## amorphous Se49Sr33Y18 oxide
ML-DFT-r2SCAN results
remark: a learned potential made the glass
predicted band gap including tail states: 3.4 eV

## amorphous SiAlSrLaON (15.6 at.% Si, 11.5 at.% Al, 11.5 at.% Sr, 2.5 at.% La, 48.8 at.% O and 10 at.% N)
ML-DFT-HSE06 results
remark: a learned potential made the glass
predicted band gap including tail states: 4.3 eV